Neural-network predictions for possibly hypothetical materials (not calculations):

ML-hybrid DFT (HSE06) run on ordered Cs0.5Na0.5InBr4 (I-4m2) finished: estimated energy gap = 4.06 eV
ML-hybrid DFT (HSE06) run on Ca2SrBa3Te6(11-2) (C2/m), from the bulk band edges finished: valence band maximum below the vacuum level = 4.77 eV
ML-r2SCAN+rVV10 run on Ba4CaTiNb2O12 (R3m) finished: CBM effective mass = 1.43 m₀
an ML model of the study of adsorption in HSE06+D4 (starting from r2SCAN's structures) run on Ru8IrAl2CaSr3(01-12) (P-3m1) finished: ΔE_ads of N (HSE06-D4) = -1.50 eV